Estimated by a model fitted to DFT

MgO (Fm-3m), Na on Mg's site next to interstitial Be by ML-predicted HSE06 (remark: shallow levels aren't counted) → (+1/-1) level relative to the valence band maximum 5.89 eV
HfSiO4 (I4_1/amd), interstitial H next to a Zr substitutional on Si by ML-HSE06 (remark: shallow levels aren't counted) → (-2/-3) level relative to the valence band maximum 7.1 eV
monoclinic ZrO2 (P2_1/c), interstitial Na next to a F substitutional on O by ML-HSE06 (remark: shallow levels aren't counted) → (+2/0) level relative to the valence band maximum 4.81 eV
InGaZnO4 (P2/m), Mn substitutional on Zn next to a Li substitutional on Zn, chemically ordered alloy by ML-predicted HSE06 (remark: shallow levels aren't counted) → (0/-1) level relative to the valence band maximum 1.66 eV
fluorite CaF2, Zn substitutional on Ca next to a S substitutional on F by ML-estimated HSE06 (remark: shallow levels aren't counted) → (+5/+4) level relative to the valence band maximum 0.08 eV
α-Al2O3, interstitial O next to a Be substitutional on Al by ML-estimated HSE06 (remark: shallow levels aren't counted) → (-1/-3) level relative to the valence band maximum 4.81 eV
diamond cubic Si (Fd-3m), Ag on Si's site next to Au on Si's site by estimated HSE06 (remark: shallow levels aren't counted) → (+1/0) level relative to the valence band maximum 0.09 eV
cubic BN, missing B atom next to a Fe substitutional on B by surrogate HSE06 (remark: shallow levels aren't counted) → (+1/0) level relative to the valence band maximum 0.83 eV
α-GaN, Zr substitutional on Ga next to a Mn substitutional on Ga by surrogate HSE06 (remark: shallow levels aren't counted) → (+1/0) level relative to the valence band maximum 1.2 eV
ferroelectric orthorhombic HfO2, interstitial vanadium next to a Mn substitutional on Hf by surrogate HSE06 (remark: shallow levels aren't counted) → (+3/+2) level relative to the valence band maximum 1.14 eV
ordered Hf0.5Zr0.5O2 (Pc), Zn substitutional on Hf next to a Ti substitutional on Hf, chemically ordered alloy by ML-estimated HSE06 (remark: shallow levels aren't counted) → (0/-1) level relative to the valence band maximum 1.12 eV
α-quartz SiO2 (P3_221), P substitutional on Si next to a Li substitutional on Si by ML-predicted HSE06 (remark: shallow levels aren't counted) → (-1/-2) level relative to the valence band maximum 3.51 eV
cubic diamond (C), interstitial Be next to a N substitutional by ML-predicted HSE06 (remark: shallow levels aren't counted) → (+2/+1) level relative to the valence band maximum 0.36 eV
4H-SiC (P63mc), Si on C's site next to interstitial vanadium (V, which isn't a vacancy) by estimated HSE06 (remark: shallow levels aren't counted) → (+1/0) level relative to the valence band maximum 2.55 eV
hexagonal La2O3 (P-3m1), Sn on La's site next to interstitial Fe by ML-estimated HSE06 (remark: shallow levels aren't counted) → (0/-1) level relative to the valence band maximum 3.65 eV
anatase TiO2 (I41/amd), B on Ti's site next to Si on O's site by ML-predicted HSE06 (remark: shallow levels aren't counted) → (-2/-3) level relative to the valence band maximum 3.52 eV